amorphous As52Sb17Se17Te14
functional: ML-r2SCAN+D3
remark: a learned potential made the glass
ΔE_form: 0.06 eV atom⁻¹

amorphous Si21.2Ta7.8Al3.6O67.4
functional: ML-r²SCAN
remark: a learned potential made the glass
ΔE_form: -2.93 eV atom⁻¹

amorphous GaGeAsS (atomic ratio Ga:Ge:As:S = 19:20:22:39)
functional: ML-r2SCAN+D3
remark: a learned potential made the glass
ΔE_form: -0.29 eV atom⁻¹

amorphous Sr25.2Si15.1Sc1.7O58
functional: ML-r²SCAN
remark: a learned potential made the glass
ΔE_form: -3.20 eV atom⁻¹

amorphous Sb25Se57Te18
functional: ML-r2SCAN+D3
remark: a learned potential made the glass
ΔE_form: -0.06 eV atom⁻¹

amorphous Al47Pt28La25 oxide
functional: ML-r²SCAN
remark: a learned potential made the glass
ΔE_form: -2.79 eV atom⁻¹

amorphous Ge30.5La8.1O38.1N23.3
functional: ML-r²SCAN
remark: a learned potential made the glass
ΔE_form: -1.78 eV atom⁻¹

amorphous SbTe (atomic ratio Sb:Te = 23:77)
functional: ML-r2SCAN+D3
remark: a learned potential made the glass
ΔE_form: 0.04 eV atom⁻¹